## amorphous Si52B48 oxynitride with 28% N
ML-r2SCAN with HSE06's shift results
remark: a learned potential made the glass; this method failed a lab check
estimated Eg (Tauc): 5.48 eV

## a-La14.1Hf11.3Y8.6Si5.1O49.4N11.6
ML-r2SCAN with HSE06's shift results
remark: a learned potential made the glass; this method failed a lab check
estimated Eg (Tauc): 3.94 eV